Machine-learning estimates, not calculations

Q: What does ML-estimated HSE06 give for As on the Ge sublattice immediately neighbouring one S atom in place of a host O atom in hexagonal GeO2?
A: The binding energy (positive if they attract) (As_Ge(+1) + S_O(+2) → As_Ge–S_O(+3)) is -1.23 eV.